Neural-network predictions for known or invented materials (not first-principles results)

ML-DFT-r2SCAN gives a dilute Ga solute in Zn [P6/mmm] a dissolution energy from the elemental solute of 0.19 eV.

ML-DFT-r2SCAN predicts that Se as a dilute alloying solute in manganese [P6$_3$/mmc] has a dissolution energy from the elemental solute of 0.01 eV.

ML-DFT-r2SCAN predicts that Ca as a dilute alloying solute in A15 tungsten has a dissolution energy from the elemental solute of 4.30 eV.

ML-DFT-r2SCAN predicts that Cu as a dilute alloying solute in platinum [P6$_3$/mmc] has a dissolution energy from the elemental solute of -0.39 eV.